These calculated values have been blurred a little, so none is exact

{"formula": "wurtzite gallium mononitride", "case": "nitrogen-site phosphorus complexed with a beryllium interstitial defect", "xc": "approximate HSE06", "remark": "the host may rearrange around P_N–Be_i(0)", "association energy for EF at the CBM (positive = bound) [eV]": 0.02}